Machine-learning estimates, not calculations

BN (F-43m), Si on B's site next to interstitial F
functional: ML-predicted HSE06
binding energy (positive if they attract) (Si_B(+1) + F_i(+1) → Si_B–F_i(+2)): -0.55 eV